Surrogate-model predictions

{"formula": "SiC", "sg": "F-43m", "case": "strontium hopping via vacancies, 3C, on C's site, paired with a vacancy of C, charge -4", "xc": "estimated r2SCAN", "hopping barrier for long-range diffusion [eV]": 4.64}